## amorphous silicon tungsten aluminum strontium oxide (W/(Si+W+Al+Sr) = 0.18, Al/(Si+W+Al+Sr) = 0.16, Sr/(Si+W+Al+Sr) = 0.1)
ML-r2SCAN+rVV10 results
remark: a learned potential made the glass
density: 3.4 g/cm³

## KHoSiS$_{4}$ (space group I$\bar{4}$2m)
ML-r2SCAN+rVV10 results
electron effective mass: 1.1 m_e

## amorphous Sn0.7Nb0.3O2.15 on Si
ML-r2SCAN with hybrid band edges results
remark: a learned potential made the glass; this method failed a lab check
electron barrier: -0.5 eV

## film of cubic Ar(110) on monoclinic SnNb$_{2}$O$_{6}$(100)
ML-r2SCAN+rVV10 results
remark: this method failed a lab check
work of separation: 0.1 J/m²